Rough figures, taken from calculations and perturbed at random

wurtzite ZnO, F on O's site next to a vacancy of Zn; approximate HSE06; pair binding energy (F_O(+1) + v_Zn(-2) → F_O–v_Zn(-1)) 1.55 eV
HfO2 (Pca21), Si at a site normally held by Hf paired with the N_O substitutional defect at nearest-neighbour distance; approximate HSE06 (remark: N_O–Si_Hf(+5) has rearranged away from the named sites; N_O–Si_Hf(+5) may not be converged; the host may rearrange around N_O(+5); N_O(+5) may not be converged); fixed-charge binding energy (q = +5) 3.22 eV
BN (F-43m), Be on B's site next to C on N's site; approximate HSE06; energy lowering upon pairing, Be_B(-1) + C_N(0) → Be_B–C_N(-1) 0.29 eV
monoclinic ZrO2 (P21/c), Nb-on-Zr substitution directly beside one F atom in an interstitial position; approximate HSE06 (remark: Nb_Zr–F_i can rearrange into a lower defect; F_i can rearrange into a lower defect); energy released by the reaction Nb_Zr(+1) + F_i(-1) → Nb_Zr–F_i(0) 0.15 eV
β-Ga2O3, In on the Ga site beside Hf substituting for Ga; approximate HSE06; binding energy (positive if they attract) (between neutral defects) -0.24 eV
zinc-blende GaAs (F-43m), nearest-neighbor pair of zinc substituting for gallium and a gallium atom occupying an arsenic site; approximate HSE06; binding energy associated with Ga_As(-1) + Zn_Ga(-1) → Ga_As–Zn_Ga(-2) 0.05 eV
theta-Al2O3, nearest-neighbour configuration of N occupying one O site and an empty O lattice site; approximate HSE06; binding energy of the +1 complex 1.44 eV
SiC (P63mc), Zn atom at an interstitial site carrying total charge +2, 4H; approximate r2SCAN; migration barrier (within the (0 0 1) plane) 1.75 eV
crystalline InGaZnO4, with Ga and Zn ordered in rows, Li on Zn's site next to a vacancy of O; approximate HSE06; +1/-1 level relative to the VBM 3.39 eV
HfSiO4 (I41/amd), N_O-P_Si pair; approximate HSE06 (remark: N_O–P_Si(+6) may not be converged; the host may rearrange around N_O–P_Si(+6); N_O(+5) may not be converged; the host may rearrange around N_O(+5)); binding energy (positive if they attract) (N_O(+5) + P_Si(+1) → N_O–P_Si(+6)) -0.91 eV
zinc-blende InP (F-43m), P on the In sublattice in the first coordination shell of the Si_In substitutional defect; approximate HSE06; binding energy associated with P_In(0) + Si_In(+1) → P_In–Si_In(+1) 0.43 eV
wurtzite GaN, Si_Ga-V_Ga pair; approximate HSE06; charge-neutral pair binding energy 2.47 eV